compound & method & remark & CBM of the second layer relative to the first layer [eV] \\
\hline
Zn0.1875Cd0.8125Se/Hg0.3125Mg0.6875Te on MgSe0.1875Te0.8125(110) & ML-HSE06 with spin–orbit coupling & this method failed a lab check & 1.0 \\
junction between Al0.5625Ga0.4375As0.875Sb0.125 and GaAs, (001) orientation, at the in-plane lattice constant of InAs & ML-HSE06 with spin–orbit coupling & this method failed a lab check & -0.5 \\